# Properties predicted by machine learning for known or invented materials (not calculations)

Q: What does ML-HSE06 give for P vacancy in P5Se3S2N5 [Pbcn] (remark: further charges may be stable)?
A: The transition level above valence band (0/-1) is 1.42 eV.

Q: What does ML-HSE06 give for a S vacancy defect in tetragonal AgAsGa₂S₄ [I-4, tetragonal] (remark: further charges may be stable)?
A: The transition level above valence band (0/-1) is 1.35 eV.

Task: estimate the ML-HSE06 result for Li replacing Sc in orthorhombic LuScAl₂O₆ [Ibca, orthorhombic] (remark: further charges may be stable).
Answer: transition level above valence band (0/-1) 0.87 eV

Q: What does ML-r²SCAN with HSE06 band edges give for F replacing S in monoclinic Cu₂GaAlSe₂S₂ [C2, monoclinic] (remark: further charges may be stable)?
A: The transition level above valence band (0/-1) is 1.29 eV.

Q: What does ML-r²SCAN with HSE06 band edges give for Ag vacancy in Ag3PSe4 [Fdd2] (remark: further charges may be stable)?
A: The transition level above valence band (0/-1) is 0.09 eV.

Task: estimate the ML-r²SCAN+rVV10 with HSE06 band edges result for Li replacing Cd in tetragonal K₂CdSiTe₄ [I-42m, tetragonal] (remark: further charges may be stable).
Answer: transition level above valence band (0/-1) 0.22 eV

Q: What does ML-DD-RSH-CAM give for Ga replacing Sn in rhombohedral SrSnF₆ [R-3m, rhombohedral] (remark: further charges may be stable)?
A: The transition level above valence band (0/-1) is 4.29 eV.

Task: estimate the ML-r²SCAN with HSE06 band edges result for Bi replacing P in hexagonal boron phosphide [P6₃mc, hexagonal] (remark: further charges may be stable).
Answer: transition level above valence band (0/-1) 1.64 eV

Q: What does ML-HSE06 give for Co replacing Al in cubic aluminum arsenide [F-43m, cubic] (remark: further charges may be stable)?
A: The transition level above valence band (0/-1) is 0.36 eV.

Task: estimate the ML-HSE06 result for a Na vacancy defect in orthorhombic sodium metasilicate [Cmc2₁, orthorhombic] (remark: further charges may be stable).
Answer: transition level above valence band (0/-1) 1.00 eV

Task: estimate the ML-HSE06 result for C on S's site in RhSbS [P213] (remark: further charges may be stable).
Answer: transition level above valence band (0/-1) 0.79 eV

Q: What does ML-DD-RSH-CAM give for interstitial H in Cs2UO2(P2O7) [Pmmn] (remark: further charges may be stable)?
A: The transition level above valence band (0/-1) is 6.24 eV.

Q: What does ML-DD-RSH-CAM give for Li on Sr's site in LiSr(CO3)(OH) [Pmn21] (remark: further charges may be stable)?
A: The transition level above valence band (0/-1) is 2.82 eV.

Q: What does ML-r²SCAN with HSE06 band edges give for an Ag vacancy defect in tetragonal Ag₂HgSiS₄ [I-4, tetragonal] (remark: further charges may be stable)?
A: The transition level above valence band (0/-1) is 0.08 eV.

Q: What does ML-HSE06 give for the H interstitial in monoclinic Zn₂WO₄ [C2/c, monoclinic] (remark: further charges may be stable)?
A: The transition level above valence band (0/-1) is 1.46 eV.

Q: What does ML-HSE06 give for N replacing S in monoclinic NbS₄ [C2/c, monoclinic] (remark: further charges may be stable)?
A: The transition level above valence band (0/-1) is 0.87 eV.

Task: estimate the ML-DD-RSH-CAM result for an O vacancy defect in orthorhombic YGaO₃ [Ibca, orthorhombic] (remark: further charges may be stable).
Answer: transition level above valence band (0/-1) 6.04 eV

Q: What does ML-DD-RSH-CAM give for N vacancy in KC4N3 [P-1] (remark: further charges may be stable)?
A: The transition level above valence band (0/-1) is 5.64 eV.

Q: What does ML-r²SCAN with HSE06 band edges give for a vanadium-on-In antisite defect in indium vanadate-III (remark: further charges may be stable)?
A: The transition level above valence band (0/-1) is 3.97 eV.

Q: What does ML-r²SCAN+rVV10 with HSE06 band edges give for Li replacing Cd in tetragonal CaCdTe₂ [I-42d, tetragonal] (remark: further charges may be stable)?
A: The transition level above valence band (0/-1) is 0.48 eV.

Task: estimate the ML-DD-RSH-CAM result for K replacing Nb in monoclinic bismuth niobate [Cc, monoclinic] (remark: further charges may be stable).
Answer: transition level above valence band (0/-1) 1.34 eV

Task: estimate the ML-HSE06 result for an Al-on-Sb antisite defect in orthorhombic Sr₃AlSb₃ [Cmce, orthorhombic] (remark: further charges may be stable).
Answer: transition level above valence band (0/-1) 0.57 eV

Task: estimate the ML-r²SCAN with HSE06 band edges result for Mg replacing Ti in triclinic Sr₄Zr₃TiO₁₂ [P-1, triclinic] (remark: further charges may be stable).
Answer: transition level above valence band (0/-1) 0.78 eV

Task: estimate the ML-r²SCAN+rVV10 with HSE06 band edges result for Ni on In's site in AuInGeS3 [Cmcm] (remark: further charges may be stable).
Answer: transition level above valence band (0/-1) 0.29 eV